Estimated by a model fitted to DFT

a TaSb2(10-1)/TiIr3(111) junction was studied in ML-predicted r2SCAN+rVV10, where its work of separation equals 2.47 J/m².
Within ML-predicted r2SCAN+rVV10, a Hf2Te(001)/FeNi3(100) junction is found to have a work of separation of 2.41 J/m².
the RuAl(110)/MgSiN2(100) (β-NaFeO2 type) interface was studied in ML-predicted r2SCAN+rVV10 (remark: this method failed its lab check), where its work of separation equals 2.22 J/m².
Within ML-predicted r2SCAN+rVV10, a NbC(100)/LiO(10-12) junction (remark: this method failed a lab check: work of separation) is found to have a work of separation of 3.73 J/m².
a NdB6(111)/PtSe2(0001) junction was studied in ML-predicted r2SCAN+rVV10, where its work of separation equals 0.65 J/m².
the CuPd(110)/La2SiO5(100) (X1 oxyorthosilicate type) interface was studied in ML-predicted r2SCAN+rVV10 (remark: this method failed a lab check: a work of adhesion's change between two substrates), where its work of separation equals 1.1 J/m².
Within ML-predicted r2SCAN+rVV10, a Si2N2O(100)/KrF2(101) junction is found to have a work of separation of 2.76 J/m².
a Nb3Sn(100)/YAg(110) junction was studied in ML-predicted r2SCAN+rVV10, where its work of separation equals 2.81 J/m².
P213 PdGa(110) on P-43n Ag3PO4(110) was studied in ML-predicted r2SCAN+rVV10 (remark: this method failed a lab check: work of separation), where its work of separation equals 1.98 J/m².
Within ML-predicted r2SCAN+rVV10, a Pb(111)/rhombohedral CuAlO2(01-12) junction (remark: this method failed a lab check: work of separation) is found to have a work of separation of 0.62 J/m².
Within ML-predicted r2SCAN+rVV10, a Nb3Ge(100)/Mg2V2O7(010) junction (remark: this method failed a lab check: work of separation) is found to have a work of separation of 1.92 J/m².
P-6m2 NbN(10-12) on Im-3m Cr(100) was studied in ML-predicted r2SCAN+rVV10, where its work of separation equals 4.88 J/m².